Approximate values from a learned model for real and hypothetical materials (not first-principles results)

Sc6As2PS3 (C2/m); ML-r2SCAN; predicted bandgap: 0.00 eV
orthorhombic SrGd₂O₄(100) on top of cubic SrTiO₃(110), lattice match 2; ML-r2SCAN+rVV10 (remark: this method failed a lab check); work of separation per unit area: 0.94 J m⁻²
TiAl(101)/Si₃N₄(101̄0) (β-silicon nitride type) interface; ML-r2SCAN+rVV10 with HSE06 band edges; electron Schottky barrier: 3.07 eV
Pm-3m NbIr3(110) on F-43m GaP(110); ML-r2SCAN+rVV10 with HSE06 band edges (remark: this method failed a lab check); electron Schottky barrier: 1.25 eV
orthorhombic Cu₂NiO₃ (Cmmm, no. 65); ML-r2SCAN+U; hole mass: 1.39 m_0
SrCa2F6 (I4/mmm); ML-r2SCAN (remark: without LO-TO splitting); highest Γ-point phonon frequency: 402 cm⁻¹
trigonal Ho₂O₂Se(0001) on top of cubic AgI(110), lattice match 2; ML-r2SCAN+rVV10 (remark: this method failed a lab check); work of separation per unit area: 0.31 J m⁻²
amorphous HfO₂–crystalline PtTc interface, with 2 O/nm² at the interface; ML-r2SCAN (remark: a learned potential made the glass); unrelaxed work of adhesion: 2.28 J m⁻²